Estimates, from a fitted model

For each compound: ML-estimated formation enthalpy [eV/atom]; ML-estimated Debye temperature Θ_D [kelvin]; ML-estimated volume per atom [Å³]
AgZr2F9 -3.51, 273, 14.62
TcNb -0.38, 436, 15.87
YbCu7.48Al4.52 -0.29, 375, 14.18
TlNa5O4 -1.40, 340, 14.78
As4O7 -1.37, 255, 15.15
AlIO -2.20, 240, 23.3
InHf2 -0.29, 254, 21.8
NdK2Cl5 -2.50, 212, 28.0
TePd2 -0.36, 195, 17.77
W3Cu2S4O20 -1.61, 340, 12.59
HBrO3 -0.25, 247, 12.95
FeNa5Te2N2O5 -1.19, 279, 16.89
Cs2Na2H6As2O3F10 -2.03, 216, 14.36
ZrBr4 -1.58, 127, 33.3
Nb3.52Ge0.48 -0.17, 313, 17.69
Ga2VSc -0.49, 440, 16.28
P3Pb -0.03, 224, 21.8
NaYH2CO5 -2.17, 425, 10.77
Cd12Al2Tb3 -0.30, 221, 22.5
Al2Cu0.81Zn0.19O4 -2.78, 710, 9.41
Ge2Os -0.10, 383, 15.52
BaNd2O4 -3.50, 350, 16.95
TiN0.8 (Fm-3m) -1.72, 750, 10.52
CaRbN -0.48, 245, 23.1